Neural-network predictions for real and hypothetical materials (not simulated directly):

Calculations on Ca7Ge6 (Pnma) with ML-r2SCAN meta-GGA yield a modulus of rigidity (G) of 31.0 GPa.
Calculations on Y5Ti4 (P6/mmm) with ML-r2SCAN meta-GGA yield a modulus of rigidity (G) of 28.5 GPa.
With ML-r2SCAN meta-GGA, we obtain for ZrFeCo4 (F-43m) a modulus of rigidity (G) of 66 GPa.
With ML-r²SCAN+rVV10, we obtain for Os3Pd2W3O3 (C2) a modulus of rigidity (G) of 103 GPa.
Calculations on Sc3Ti3N5 (R3m) with ML-r2SCAN meta-GGA yield a modulus of rigidity (G) of 147 GPa.
Calculations on Sr2LaBi2 (Ibam) with ML-r²SCAN+rVV10 yield a modulus of rigidity (G) of 15.8 GPa.
With ML-r2SCAN meta-GGA, we obtain for Hf4VW2Sn2 (I4/mmm) a modulus of rigidity (G) of 58 GPa.
Calculations on NaDyTi2S6 (Pmn21) with ML-r2SCAN meta-GGA yield a modulus of rigidity (G) of 30.0 GPa.
With ML-r2SCAN meta-GGA, we obtain for Y5Cd2Ni21BiSb9 (P-4m2) a modulus of rigidity (G) of 45.3 GPa.
With ML-r²SCAN+rVV10, we obtain for Sr3Al2S6 (Pmma) a modulus of rigidity (G) of 25.9 GPa.
With ML-r²SCAN+rVV10, we obtain for AlSbI6 (C2/m) a modulus of rigidity (G) of 5.0 GPa.
With ML-r2SCAN meta-GGA, we obtain for PuCoSi2 (P21/m) a modulus of rigidity (G) of 80 GPa.
With ML-r2SCAN meta-GGA, we obtain for Sm2MgZnAs2O2 (P4/nmm) a modulus of rigidity (G) of 43.7 GPa.
With ML-r2SCAN meta-GGA, we obtain for La3GaO6 (Cm) a modulus of rigidity (G) of 44.0 GPa.
Calculations on Sr2SiSe4 (Pc) with ML-r²SCAN+rVV10 yield a modulus of rigidity (G) of 16.9 GPa.
Calculations on Cd8GaCu6Sn7 (P4/nmm) with ML-r2SCAN meta-GGA yield a modulus of rigidity (G) of 22.7 GPa.